Estimates for ideal, clean interfaces

At the estimated r2SCAN+rVV10 level, Im-3m Na(100) on Cmcm NiB(110) shows a work of separation W_sep of 1.77 J/m².

At the estimated r2SCAN+rVV10 level, P6/mmm LaZn5(0001) on Pm-3m YbPd(111) shows a work of separation W_sep of 2.97 J/m².

At the estimated r2SCAN+rVV10 level, I4/m Ta4N5(100) on P-4m2 InGaSb2(001) [zincblende (100)] (remark: this method failed a lab check: work of separation) shows a work of separation W_sep of 1.6 J/m².

According to estimated r2SCAN+rVV10, a film of hexagonal Ti2GaC (0001) on trigonal Ti3O (0001) has a work of separation W_sep of 4.49 J/m².

At the estimated r2SCAN+rVV10 level, I4/mmm In(110) on Cmcm Gd3NbO7(010) (remark: this method failed a lab check: work of separation) shows a work of separation W_sep of 0.76 J/m².

According to estimated r2SCAN+rVV10, R-3c GaF3(0001) on R-3m NiBr2(0001) has a work of separation W_sep of 0.19 J/m².

At the estimated r2SCAN+rVV10 level, a film of cubic Li2Te (111) on cubic NaBr (110) shows a work of separation W_sep of 0.32 J/m².

At the estimated r2SCAN+rVV10 level, a film of Rh (001) on LaGaO3 (010) (remark: this method failed a lab check: a work of adhesion's change between two substrates) shows a work of separation W_sep of 2.4 J/m².

According to estimated r2SCAN+rVV10, Pm-3m NbRh3(100) on Pnma NiGe(011) has a work of separation W_sep of 3.79 J/m².

At the estimated r2SCAN+rVV10 level, P63/mcm Zr5Si3(10-10) on Fm-3m Al(110) shows a work of separation W_sep of 3.3 J/m².

According to estimated r2SCAN+rVV10, Pmmn Cu3Al(100) on P213 PtAl(110) has a work of separation W_sep of 3.04 J/m².

According to estimated r2SCAN+rVV10, a film of hexagonal Ru (0001) on cubic Ir (110) has a work of separation W_sep of 5.21 J/m².

According to estimated r2SCAN+rVV10, Pnma CaH2(001) on P63mc AlN(10-10) has a work of separation W_sep of 1.6 J/m².

According to estimated r2SCAN+rVV10, a film of rhombohedral NaYS2 (10-14) on cubic CoCr2O4 (110) has a work of separation W_sep of 1.3 J/m².

According to estimated r2SCAN+rVV10, a film of Ce (111) on BaSO4 (100) (remark: this method failed a lab check: a work of adhesion's change between two substrates) has a work of separation W_sep of 0.99 J/m².

At the estimated r2SCAN+rVV10 level, a film of rhombohedral PdCoO2 (01-12) on hexagonal Mg (10-10) shows a work of separation W_sep of 2.47 J/m².

At the estimated r2SCAN+rVV10 level, Pm-3m AuZn(110) on P-3m1 Er2O2Se(01-11) (remark: this method failed a lab check: work of separation) shows a work of separation W_sep of 0.97 J/m².

According to estimated r2SCAN+rVV10, Pnma ThS2(100) on Fm-3m GeTe(100) has a work of separation W_sep of 0.38 J/m².

According to estimated r2SCAN+rVV10, a film of CsCl-type LiTl (100) on cubic ZrB12 (100) has a work of separation W_sep of 2.45 J/m².

At the estimated r2SCAN+rVV10 level, a film of In (101) on MoN (10−11) (remark: this method has passed no lab check, and failed one on pairs that react) shows a work of separation W_sep of 2.07 J/m².

At the estimated r2SCAN+rVV10 level, P-3m1 SiTe2(10-10) on Fm-3m NbN(100) shows a work of separation W_sep of 1.14 J/m².

At the estimated r2SCAN+rVV10 level, a film of cubic InP (110) on orthorhombic YAlO3 (100) shows a work of separation W_sep of 0.68 J/m².

According to estimated r2SCAN+rVV10, a film of orthorhombic Nb3B4 (001) on hexagonal AlN (11-20) (remark: this method failed a lab check: work of separation) has a work of separation W_sep of 2.55 J/m².

At the estimated r2SCAN+rVV10 level, a film of rhombohedral Zr3O (10-11) on β-Lu2Si2O7 (110) (remark: this method failed a lab check: work of separation) shows a work of separation W_sep of 1.49 J/m².

According to estimated r2SCAN+rVV10, a film of B2 ErMg (111) on cubic NaCl (100) (remark: this method failed a lab check: work of separation) has a work of separation W_sep of 0.46 J/m².

At the estimated r2SCAN+rVV10 level, a film of tetragonal CdGeAs2 (101) on cubic CdS (110) shows a work of separation W_sep of 0.66 J/m².

According to estimated r2SCAN+rVV10, a film of hexagonal WC (11-20) on trigonal Ni2In3 (10-10) has a work of separation W_sep of 3.4 J/m².

According to estimated r2SCAN+rVV10, Fm-3m Pd(110) on Pnma Sb2Se3(100) (remark: this method failed a lab check: work of separation) has a work of separation W_sep of 2.12 J/m².

According to estimated r2SCAN+rVV10, a film of tetragonal NbPd3 (101) on orthorhombic V3B4 (001) has a work of separation W_sep of 4.7 J/m².

According to estimated r2SCAN+rVV10, I41/amd MoB(001) on R-3m CuCrO2(1-102) (remark: this method failed a lab check: work of separation) has a work of separation W_sep of 2.33 J/m².

According to estimated r2SCAN+rVV10, a film of orthorhombic FeAl3Si2 (001) on cubic CdSe (110) (remark: this method failed a lab check: work of separation) has a work of separation W_sep of 1.26 J/m².

At the estimated r2SCAN+rVV10 level, a film of orthorhombic PtGe (001) on orthorhombic CoAsS (010) (remark: this method failed a lab check: work of separation) shows a work of separation W_sep of 1.53 J/m².